A fitted model's guesses for possibly hypothetical materials (not calculations).

compound; symmetry; theory; average electron effective mass [m0]
Eu2O7Sn2 pyrochlore; -; ML-r2SCAN; 9.4
Al2Cl8Yb; I4_1/acd, tetragonal; ML-r2SCAN+rVV10; 0.47